crystal & symmetry & case & method & result \\
\hline
MgGeN$_{2}$ & I$\bar{4}$2d, #122 & - & ML-r2SCAN shifted to the HSE06 gap & refractive index perpendicular to the c axis at 589 nm 2.18 \\
HgCu$_{2}$GeSeS$_{3}$ & Cm, #8 & - & ML-r2SCAN & F$_{vib}$ including zero-point energy at 298 K -26 meV/atom \\
Sr$_{4}$Mn$_{5}$Ni$_{6}$O$_{25}$ (strontium manganese nickel oxide) & P6$_{3}$/mmc, #194 & - & ML-r2SCAN & product of resistivity and electron mean free path along the least favourable axis 203 ×10⁻¹⁶ Ω m² \\
Nb-Cu compound Nb$_{3}$Cu & Pm$\bar{3}$n, #223 & neutral Nb monovacancy (VNb), Nb-rich & ML-r2SCAN & formation energy before relaxation 2.51 eV \\
Pr-Mg-Pt-Zn compound Pr$_{2}$MgPt$_{3}$Zn$_{4}$ & P$\bar{4}$m2, #115 & - & ML-r2SCAN & elastic stiffness constant C$_{12}$ 83 GPa \\
TbMn$_{2}$Ni$_{5}$BIr & R$\bar{3}$m, #166 & - & ML-r2SCAN & reflectivity at 450 nm 53.9 % \\
I4/mmm Li2CN2(101) on Fdd2 Sr3P4(110) & - & - & ML-r2SCAN+rVV10 with HSE06 band edges & CBO (film relative to the substrate) 1.47 eV \\
ZrCoGe$_{2}$ (zirconium cobalt germanide) & Cmcm, #63 & - & ML-r2SCAN & bulk-to-shear modulus ratio 2.86 \\